Neural-network predictions for possibly hypothetical materials (not calculations).

When rhombohedral Sr₂AcNbO₆ (space group R3̄, No. 148) is calculated with ML-r²SCAN with spin–orbit coupling, the spin splitting Δ_CB is 0.0 meV. When orthorhombic Mg₃Ga₇Sn₃SbO₂₂ (space group Pmm2, No. 25) is calculated with ML-r²SCAN with spin–orbit coupling, the spin splitting Δ_CB is 0.0 meV. We ran ML-r²SCAN with spin–orbit coupling on tetragonal Sb₂SiSe₄ (space group P4₂/m, No. 84) and found that its spin splitting Δ_CB is 0.0 meV. We ran ML-r²SCAN with spin–orbit coupling on triclinic Ra₄Sc₂SbAsO₁₂ (space group P1̄, No. 2) and found that its spin splitting Δ_CB is 0.0 meV.